These calculated values have been blurred a little, so none is exact

{"formula": "corundum (Al2O3)", "case": "V_O defect adjacent to Ge on the Al sublattice", "xc": "approximate HSE06", "remark": "Ge_Al–v_O can rearrange into a lower defect", "binding energy (positive if they attract) (Ge_Al(+1) + v_O(+2) → Ge_Al–v_O(+3)) [eV]": -1}
{"formula": "cubic In2O3", "case": "H at an interstitial site with a single Al atom replacing In as its nearest neighbour", "xc": "approximate HSE06", "binding energy for all-neutral constituents [eV]": 0.42}
{"formula": "wurtzite AlN", "sg": "P63mc", "case": "Ge at a site normally held by Al with Ga occupying one Al site as its nearest neighbour", "xc": "approximate HSE06", "binding energy for E_F pinned at mid-gap [eV]": 0.27}
{"formula": "diamond cubic Si", "sg": "Fd-3m", "case": "C substituting for Si and the As_Si substitutional defect on neighbouring sites", "xc": "approximate HSE06", "binding energy when E_F lies at mid-gap [eV]": -0.2}
{"formula": "zinc-blende SiGe", "case": "B on Si's site next to a vacancy of Ge, an ordered alloy", "xc": "approximate HSE06", "remark": "B_Si–v_Ge(-2) can rearrange into a lower defect; B_Si(-1) can rearrange into a lower defect; v_Ge(-1) can rearrange into a lower defect", "binding energy of the complex formed via B_Si(-1) + v_Ge(-1) → B_Si–v_Ge(-2) [eV]": -0.55}
{"formula": "rock-salt MgO", "case": "Li on Mg's site next to Ti on Mg's site", "xc": "approximate HSE06", "binding energy at E_F = mid-gap [eV]": 0.68}
{"formula": "C-type Sc2O3", "case": "single Mg atom replacing Sc immediately neighbouring a vacancy on the O sublattice", "xc": "approximate HSE06", "binding energy (positive if they attract) (between neutral defects) [eV]": 3.84}
{"formula": "zinc-blende GaP", "case": "vacancy on the Ga sublattice and Mg substituting for Ga on neighbouring sites", "xc": "approximate HSE06", "remark": "Mg_Ga–v_Ga(-1) can rearrange into a lower defect; Mg_Ga–v_Ga can rearrange into a lower defect; v_Ga can rearrange into a lower defect", "binding energy (positive if they attract) (Mg_Ga(-1) + v_Ga(0) → Mg_Ga–v_Ga(-1)) [eV]": 0.24}
{"formula": "4H-SiC", "case": "O on the C sublattice and one Al atom in place of a host Si atom on neighbouring sites", "xc": "approximate HSE06", "stabilization energy of the pair in Al_Si(-1) + O_C(0) → Al_Si–O_C(-1) [eV]": 0.53}
{"formula": "diamond", "case": "substitutional Mg on the C site in the first coordination shell of one Al atom in place of a host C atom", "xc": "approximate HSE06", "energy lowering upon pairing, Al_C(-1) + Mg_C(+1) → Al_C–Mg_C(0) [eV]": 3.7}
{"formula": "HfZrO4", "sg": "Pc", "case": "Mg on Hf's site next to W on Hf's site, an ordered alloy", "xc": "approximate HSE06", "remark": "some electrons of Mg_Hf–W_Hf(-5) may be the host's own; Mg_Hf–W_Hf(-5) may not be converged; some electrons of W_Hf(-3) may be the host's own", "binding energy of the complex formed via Mg_Hf(-2) + W_Hf(-3) → Mg_Hf–W_Hf(-5) [eV]": -0.82}
{"formula": "β-Si3N4", "case": "O occupying one N site and Al at a site normally held by Si on neighbouring sites", "xc": "approximate HSE06", "remark": "the host may rearrange around O_N(0)", "neutral binding energy [eV]": 4.81}
{"formula": "diamond-cubic Ge", "case": "Ge monovacancy and C at a site normally held by Ge on neighbouring sites", "xc": "approximate HSE06", "neutral-state association energy [eV]": 0.69}
{"formula": "zircon-type HfSiO4", "case": "P on Si's site next to a vacancy of Hf", "xc": "approximate HSE06", "remark": "the host may rearrange around P_Si–v_Hf(+2); P_Si–v_Hf can rearrange into a lower defect; the host may rearrange around v_Hf(+2)", "binding energy (positive if they attract) (Fermi level at the valence band's top) [eV]": 0.03}
{"formula": "HfO2", "sg": "Pca21", "case": "substitutional Al on the Hf sublattice next to Sr in place of one Hf atom", "xc": "approximate HSE06", "remark": "the host may rearrange around Al_Hf–Sr_Hf(-1)", "energy lowering upon pairing, Al_Hf(-1) + Sr_Hf(0) → Al_Hf–Sr_Hf(-1) [eV]": 1.3}
{"formula": "zinc-blende GaAs", "sg": "F-43m", "case": "nearest-neighbour pair of substitutional Zn on the Ga site and Ga substituting for As", "xc": "approximate HSE06", "binding energy of the 0 complex [eV]": 0.25}
{"formula": "antiferrodistortive SrTiO3", "case": "Al in place of one Ti atom paired with a H atom at an interstitial site", "xc": "approximate HSE06", "remark": "sensitive to the host's soft mode; the perfect host can distort, which the reference lacks", "charge-conserving binding energy for Al_Ti(0) + H_i(+1) → Al_Ti–H_i(+1) [eV]": 0.25}
{"formula": "2H-MoS2", "sg": "P63/mmc", "case": "Se_S substitutional defect paired with one C atom in place of a host S atom at nearest-neighbour distance", "xc": "approximate HSE06", "remark": "C_S–Se_S(-2) has its parts in two layers", "binding energy evaluated at the conduction band's bottom [eV]": 0.13}
{"formula": "wurtzite GaN", "case": "N monovacancy adjacent to an extra H atom between lattice sites", "xc": "approximate HSE06", "remark": "the atom fills the vacancy", "binding energy (Fermi level at the valence band's top) [eV]": -0.17}
{"formula": "cassiterite (SnO2)", "case": "complex of Sb substituting for Sn and interstitial H", "xc": "approximate HSE06", "binding energy of the +2 complex [eV]": -0.23}
{"formula": "2H-WSe2", "case": "Ta occupying one W site with a vacancy left by a missing W atom as its nearest neighbour", "xc": "approximate HSE06", "binding energy with the Fermi level at the valence band's top [eV]": 0.86}
{"formula": "monoclinic Ga2O3", "case": "Cl atom occupying an O site next to substitutional F on the O sublattice", "xc": "approximate HSE06", "binding energy evaluated at mid-gap [eV]": -0.58}
{"formula": "zinc-blende InP", "case": "Si in place of one In atom next to the In vacancy", "xc": "approximate HSE06", "remark": "Si_In–v_In can rearrange into a lower defect; v_In can rearrange into a lower defect", "binding energy for Si_In(+1) + v_In(-2) → Si_In–v_In(-1) [eV]": 0.71}
{"formula": "hexagonal La2O3", "case": "complex of Y substituting for La and a single Hf atom replacing La at nearest-neighbour separation", "xc": "approximate HSE06", "binding energy (positive if they attract) (Hf_La(+1) + Y_La(0) → Hf_La–Y_La(+1)) [eV]": 0.07}